Machine-learning estimates, not calculations

With ML-r²SCAN+rVV10, we obtain for Pnnm CuSe2(101) on P63/mmc Hf(0001) a separation work of 4.18 J/m².

Calculations on Im3̄m Cs (110) with a Fm3̄m GdSb (100) overlayer with ML-r²SCAN+rVV10 yield a separation work of 0.89 J/m².

With ML-r²SCAN+rVV10, we obtain for Fm3̄m BaSe (100) with a Pm3̄m LaMg (110) overlayer (remark: this method failed a lab check: work of separation) a separation work of 0.63 J/m².

With ML-r²SCAN+rVV10, we obtain for P6₃/mmc BN (0001) with a Fd3̄m ZnRh₂O₄ (110) overlayer a separation work of 0.75 J/m².

Calculations on P63/mcm Nb5N6(0001) on Pm-3m LaZn(100) with ML-r²SCAN+rVV10 yield a separation work of 2.13 J/m².

With ML-r²SCAN+rVV10, we obtain for R3̄m Ba₂PCl (0001) with a Pbcm PbO (100) overlayer a separation work of 0.18 J/m².

With ML-r²SCAN+rVV10, we obtain for the interface between Co (0001) and B-terminated Mo₂B (001) (remark: this method has passed no lab check, and failed one on pairs that react) an ideal work of separation (W_sep) of 4.53 J/m².

Calculations on the interface between Zr (0001) and Ca-terminated CaSnO₃ (010) with ML-r²SCAN+rVV10 (remark: this method failed a lab check: a work of adhesion's change between two substrates) yield an ideal work of separation (W_sep) of 1.99 J/m².

Calculations on Fm-3m TaN(100) on P212121 KAs(001) with ML-r²SCAN+rVV10 (remark: this method failed a lab check: work of separation) yield a separation work of 0.41 J/m².

With ML-r²SCAN+rVV10, we obtain for Fm3̄m Co₂MnAl (111) with a Fm3̄m Ni (111) overlayer a separation work of 4.54 J/m².

With ML-r²SCAN+rVV10, we obtain for Fm3̄m MnS (100) with a R3̄m BaSiF₆ (101̄0) overlayer a separation work of 0.44 J/m².

Calculations on Fm3̄m K₂Te (110) with a P6₃/mmc YSF (101̄0) overlayer with ML-r²SCAN+rVV10 yield a separation work of 0.62 J/m².